ML-r2SCAN meta-GGA predicts that Ba6La6Sb3P3H2 (Pm) has a cohesive energy with SOC of 4.07 eV per atom.
ML-r2SCAN meta-GGA gives Mg4Nb2CrGe3N2 (P3m1) a cohesive energy with SOC of 4.22 eV per atom.